Estimates, from a fitted model

For each compound: ML-estimated coefficient of thermal conductivity [W/(cm K)]; ML-estimated volume per atom [Å³]
neodymium yttrium sulfide (NdY3S6), 0.017 23.1
niobium indium sulfide (Nb4InS8), 0.021 20.1
CdAs3, 0.016 23.9
InCuSe1.16S0.84, 0.038 22.9
strontium calcium copper oxide (Sr0.74Ca0.26CuO2), 0.035 13.30
Sm2Ge2O7, 0.026 13.20
strontium neodymium zinc sulfide (SrNd2ZnS5), 0.011 22.4
Cu3NbS3.62Se0.38, 0.030 20.4
I2O7, 0.056 14.39
Cs2Ni, 0.020 47.5
GeCoN2, 0.26 10.90
Ho5Si2Sb1.2P0.8, 0.021 24.1
copper tin arsenide (Cu3SnAs7), 0.025 20.8
bismuth phosphide (BiP), 0.077 25.9
nickel antimonide (NiSb3), 0.21 23.1
Tl6GeSb2S8, 0.0040 27.1